Surrogate-model predictions

Task: estimate the ML-estimated HSE06 result for a complex of C substituting for Ge and a Co_Ge substitution in germanium.
Answer: complex binding energy, C_Ge(0) + Co_Ge(0) → C_Ge–Co_Ge(0) 0.35 eV

Task: estimate the estimated HSE06 result for N at an interstitial site and an extra Si atom between lattice sites on neighbouring sites in diamond cubic Si (Fd-3m) (remark: shallow levels aren't counted).
Answer: thermodynamic +1/-1 level above the valence band 1.09 eV

Task: estimate the ML-estimated HSE06 result for a complex of substitutional Mn on the Al sublattice and a V_N vacancy in wurtzite AlN.
Answer: complex binding energy for total charge 0 1.52 eV

Task: estimate the surrogate HSE06 result for F on O's site next to Lu on Hf's site in polar orthorhombic HfO2.
Answer: charge-neutral pair binding energy 5.49 eV